Estimates, from a fitted model

For each compound: ML-estimated atomic volume [Å³ per atom]; ML-estimated formation enthalpy [eV/atom]
Eu4W4O11 is 13.0, -2.63
Mn4Si2O7F2 is 11.7, -2.74
SrYSn4N7 is 13.9, -0.48
CaMg2O4 is 11.1, -2.78
CsLuSe2 is 31, -1.93
ErAlAu is 20, -0.82
GaH2BaO2Br3 is 20, -1.80
La1.96Sr0.04CuO4 is 13.8, -2.96
Na2ZnGe4O10 is 12.8, -2.00
SiH14C3.84O0.16N2F6 [P-1] is 8.8, -0.99
Nd2Ir5Al is 17.6, -0.68
Sc2AlIr5B2 is 13.1, -0.91
Na1.92Li0.08RuO4 is 13.0, -1.47
SnHg2S4 is 24, -0.36
SbBr2N [Pnma] is 28, -0.19
SmGaNi [Pnma] is 18.9, -0.61
BaC4H12O10 is 9.9, -1.17
Sr5Al3 is 37, -0.20
PtSI3 is 33, -0.12
CsRb6LaS5 is 36, -1.50
Sr2Ga3O9 is 13.9, -2.09
Na2Fe2Te3O12 is 12.2, -1.50
RbLiGeF6 [Pnma] is 14.2, -2.99
NaTa4O6 is 11.9, -2.48